Estimates for ideal, clean interfaces

| Formula | Functional | Remark | Interfacial work of separation [J m⁻²] |
|---|---|---|---|
| Pnma LaYO3(001) on I-42d MgSiAs2(001) | ML-r2SCAN+rVV10 | - | 1.4 |
| orthorhombic Mo2C(101) on a rhombohedral Sr2NBr(0001) substrate | ML-r2SCAN+rVV10 | this method failed a lab check: work of separation | 0.7 |
| fcc Th(111) on a cubic PrB6(111) substrate | ML-r2SCAN+rVV10 | - | 2.4 |
| P-62m Pd2Si(10-10) on R-3m PtCoO2(11-20) | ML-r2SCAN+rVV10 | - | 2.5 |
| CrB-type YSi(111) covered by Pb(001) | ML-r2SCAN+rVV10 | this method has passed no lab check, and failed one on pairs that react | 1.1 |
| P63/mmc Os(0001) on Fm-3m TiN(100) | ML-r2SCAN+rVV10 | - | 2.6 |
| bcc Mo(111) on a fcc Th(111) substrate | ML-r2SCAN+rVV10 | - | 3.5 |
| Ni(001) on SrF2(110) (fluorite structure) | ML-r2SCAN+rVV10 | this method failed a lab check: a work of adhesion's change between two substrates | 0.6 |
| cubic BeS(100) on a trigonal La2O2S(0001) substrate | ML-r2SCAN+rVV10 | - | 1.8 |
| orthorhombic LiC(101) on a cubic LiBr(100) substrate | ML-r2SCAN+rVV10 | - | 0.4 |
| tetragonal Pd4S(100) on a C15 HfMo2(110) substrate | ML-r2SCAN+rVV10 | - | 5 |
| α-Ti3AlC2(0001) on a monoclinic As2Te3(100) substrate | ML-r2SCAN+rVV10 | this method failed a lab check: work of separation | 3.2 |